Machine-learning estimates, not calculations

- Pm-3m YbPd(111) on P4/nmm LaCuOSe(102): ML-predicted r2SCAN+rVV10 (remark: this method failed a lab check: work of separation) work of separation 1.46 J/m²
- ThTe (111) (Pm-3m)/La10Si8O3 (10-10) (P6/mmm): ML-predicted r2SCAN+rVV10 work of separation 1.93 J/m²
- C2/m NbSb2(20-1) on P42/mnm RuO2(100): ML-predicted r2SCAN+rVV10 work of separation 1.57 J/m²
- HoTl (110) (Pm-3m)/HfW2 (111) (Fd-3m): ML-predicted r2SCAN+rVV10 work of separation 3.59 J/m²
- Ni(001) on NiSi2(110) (fluorite structure): ML-predicted r2SCAN+rVV10 (remark: this method has passed no lab check, and failed one on pairs that react) work of separation 4.22 J/m²
- ZrSi2 (021) (Cmcm)/Sr (10-10) (P6_3/mmc): ML-predicted r2SCAN+rVV10 work of separation 1.94 J/m²
- Au(001) on MgF2(110) (rutile structure): ML-predicted r2SCAN+rVV10 (remark: this method failed a lab check: a work of adhesion's change between two substrates) work of separation 0.53 J/m²
- I4/mmm Pa(110) on I4mm Pb2ZrTiO6(100) [perovskite (110)]: ML-predicted r2SCAN+rVV10 (remark: this method failed a lab check: work of separation) work of separation 3.73 J/m²
- PtIn2 (111) (Fm-3m)/FeSn (10-10) (P6/mmm): ML-predicted r2SCAN+rVV10 work of separation 1.5 J/m²
- F-43m BeS(100) on Pnma ScAlO3(100): ML-predicted r2SCAN+rVV10 work of separation 1.61 J/m²
- P6/mmm ScB2(0001) on Im-3m Li(100): ML-predicted r2SCAN+rVV10 work of separation 4.16 J/m²
- Rh (100) (Fm-3m)/NaInSe2 (10-14) (R-3m): ML-predicted r2SCAN+rVV10 (remark: this method failed a lab check: work of separation) work of separation 2.03 J/m²
- P63/mmc Ru(10-10) on Fm-3m LiI(100): ML-predicted r2SCAN+rVV10 (remark: this method failed a lab check: work of separation) work of separation 1.26 J/m²
- SrSnO3 (010) (Pnma)/MgSe (100) (Fm-3m): ML-predicted r2SCAN+rVV10 work of separation 1.47 J/m²
- Cmcm ScGe(001) on Cmcm CsCuO(100): ML-predicted r2SCAN+rVV10 (remark: this method failed a lab check: work of separation) work of separation 1.09 J/m²
- YB4 (100) (P4/mbm)/Ti2GaC (0001) (P6_3/mmc): ML-predicted r2SCAN+rVV10 work of separation 3.14 J/m²
- Cu (110) (Fm-3m)/BaO (100) (Fm-3m): ML-predicted r2SCAN+rVV10 (remark: this method failed a lab check: work of separation) work of separation 0.95 J/m²
- Lu (0001) (P6_3/mmc)/VP (10-10) (P6_3/mmc): ML-predicted r2SCAN+rVV10 work of separation 3.2 J/m²
- Ag (100) (Fm-3m)/SrCuAs (0001) (P6_3/mmc): ML-predicted r2SCAN+rVV10 (remark: this method failed a lab check: work of separation) work of separation 0.9 J/m²
- Pnma SrHfO3(001) on Fm-3m GeTe(110): ML-predicted r2SCAN+rVV10 work of separation 1.11 J/m²
- As2Te3 (001) (C2/m)/Bi2Te2Se (0001) (R-3m): ML-predicted r2SCAN+rVV10 work of separation 0.29 J/m²
- N-terminated Ta2N (11−21)–Cu3Au (111) interface: ML-predicted r2SCAN+rVV10 (remark: this method has passed no lab check, and failed one on pairs that react) work of separation 2.05 J/m²
- NdPt2 (110) (Fd-3m)/LaCd (110) (Pm-3m): ML-predicted r2SCAN+rVV10 work of separation 2.88 J/m²
- BaBiO3 (010) (C2/m)/CoF2 (100) (P4_2/mnm): ML-predicted r2SCAN+rVV10 work of separation 1.11 J/m²